Output of a DFT surrogate for known or invented materials:

KU(PO4)2 [R-3], (11-20) surface, from the bulk band edges | ML-r²SCAN+U | conduction band minimum below the vacuum level: 5.14 eV